Estimates for ideal, clean interfaces

{"compound": "film of Al (100) on CsCl (110)", "method": "ML-estimated r2SCAN+rVV10", "remark": "this method failed a lab check: work of separation", "work of separation [J/m²]": 0.3}
{"compound": "film of TiC (100) on Ni3P (100)", "method": "ML-estimated r2SCAN+rVV10", "work of separation [J/m²]": 3.2}
{"compound": "film of Nb (100) on ZrSe2 (0001)", "method": "ML-estimated r2SCAN+rVV10", "remark": "this method failed a lab check: work of separation", "work of separation [J/m²]": 2.2}
{"compound": "film of TiSe (10-10) on CaBr2 (100)", "method": "ML-estimated r2SCAN+rVV10", "remark": "this method failed a lab check: work of separation", "work of separation [J/m²]": 0.3}
{"compound": "film of VN (100) on RbCaF3 (100)", "method": "ML-estimated r2SCAN+rVV10", "remark": "this method failed a lab check: work of separation", "work of separation [J/m²]": 0.5}
{"compound": "film of CuAl (001) on V3B2 (110)", "method": "ML-estimated r2SCAN+rVV10", "work of separation [J/m²]": 4.1}
{"compound": "Fd-3m LaNi2(111) on Pm-3m Sc3InN(110)", "method": "ML-estimated r2SCAN+rVV10", "work of separation [J/m²]": 2.6}
{"compound": "P213 CoSi(110) on Ama2 Sr2SnS4(100)", "method": "ML-estimated r2SCAN+rVV10", "remark": "this method failed a lab check: work of separation", "work of separation [J/m²]": 0.7}
{"compound": "film of La2Si2O7 (011) on BiGaO3 (001)", "method": "ML-estimated r2SCAN+rVV10", "work of separation [J/m²]": 0.8}
{"compound": "I4/m Ti5Se4(110) on P63mc BeO(10-10)", "method": "ML-estimated r2SCAN+rVV10", "remark": "this method failed a lab check: work of separation", "work of separation [J/m²]": 0.6}
{"compound": "film of Co2FeSi (100) on RbGeI3 (110)", "method": "ML-estimated r2SCAN+rVV10", "remark": "this method failed a lab check: work of separation", "work of separation [J/m²]": 1.3}
{"compound": "film of TaNi2 (110) on LiC (101)", "method": "ML-estimated r2SCAN+rVV10", "remark": "this method failed a lab check: work of separation", "work of separation [J/m²]": 1.8}